Approximate values from a learned model for materials that may not exist:

an ML model of a learned potential run on amorphous GaGeTeSe (atomic ratio Ga:Ge:Te:Se = 10:18:11:61) finished: density = 4.4 g/cm³
ML-DFT (r2SCAN) run on tetragonal Li2SrTiO4(001) surface [I-42m] finished: surface energy = 0.9 J/m²
ML-DFT (r2SCAN) run on trigonal Co3RuSi10(02-21) surface [P-3m1] finished: adsorption energy of H by r2SCAN = -0.5 eV
ML-DD-RSH-CAM run on monoclinic Li6Sc(BO3)3 [P21/c], oxygen-site vacancy (remark: further charges may be stable) finished: transition level above valence band (0/-1) = 8.0 eV
ML-r2SCAN and HSE06 run on monoclinic KBaGdWO6 [P2/m] finished: static dielectric constant = 35
ML-DFT (r2SCAN) run on orthorhombic CaOsSi2 [Cmcm] finished: shear modulus = 49 GPa
ML-r2SCAN with HSE06 band edges run on Cs2Nb8V4O31 [C2], N on O's site (remark: further charges may be stable) finished: transition level above valence band (0/-1) = 1.7 eV
ML-r2SCAN+rVV10 run on tetragonal In2AsS [P4/mmm] finished: shear modulus = 42 GPa
ML-r2SCAN+rVV10 run on AlGaN2(010) [wurtzite (10-10)]/Zn2SnO4(101) [spinel (111)] (remark: this method failed a lab check) finished: work of separation = 1.9 J/m²
ML-r2SCAN+rVV10 run on CsLa2SbTe2 [P-3m1], (01-14) surface, from the bulk band edges finished: ionization energy = 4.0 eV
ML-DFT (r2SCAN) run on orthorhombic KC4(110) surface [Immm] finished: surface energy = 0.3 J/m²
ML-r2SCAN+rVV10 with HSE06 band edges run on rhombohedral ordered GeTe0.875Se0.125 [R3m], fluorine-for-selenium substitution, under the most favorable growth conditions for the defect (remark: further charges may be stable) finished: formation energy with Fermi level in mid gap = 1.6 eV
ML-DFT (r2SCAN) run on solid solution of iodine in iridium at a temperature of 750 K finished: free energy of segregation to grain boundaries = -1.8 eV
ML-DFT (r2SCAN) run on Al3Ir in contact with a-ZrO2, with 2 interfacial O atoms per nm² (remark: a learned potential made the glass) finished: unrelaxed work of separation = 3.1 J/m²
ML-r2SCAN+rVV10 run on rhombohedral NaAgCa2Cl6 [R3] finished: predicted band gap = 4.2 eV
ML-DFT (r2SCAN) run on tetragonal V2LaZn [I4/mmm] finished: shear modulus = 28 GPa
ML-r2SCAN+rVV10 run on triclinic Rb3Na5Ce3YI18Cl5 [P-1] finished: predicted band gap = 0.7 eV
ML-DFT (r2SCAN) run on tetragonal HfCuGa5(211) surface [P4/mmm] finished: adsorption energy of CO by r2SCAN = -1.2 eV
ML-r2SCAN+U+rVV10 run on triclinic RbNbH2Cl8 [P-1] finished: predicted band gap = 2.6 eV
ML-HSE06+SOC run on ZnSe/GaAs0.125P0.875 on GaAs(001) (remark: this method failed a lab check) finished: electron barrier from the first layer into the second = 0.0 eV
ML-DFT (r2SCAN) run on Ba3Au on amorphous Al2O3 (remark: a learned potential made the glass) finished: unrelaxed work of separation = 2.1 J/m²
ML-r2SCAN+rVV10 run on amorphous Si21.3Te11.1Mg1.4O66.2 (remark: a learned potential made the glass) finished: Young's modulus = 56 GPa
ML-DFT (r2SCAN) run on cubic aluminum (Al) [Fm-3m], dilute In impurity finished: heat of solution from its element = 0.8 eV
ML-r2SCAN+rVV10 with HSE06 band edges run on orthorhombic CaIn2Se4 [Fddd], lanthanum-for-calcium substitution, under the most favorable growth conditions for the defect (remark: further charges may be stable) finished: formation energy with Fermi level in mid gap = -0.2 eV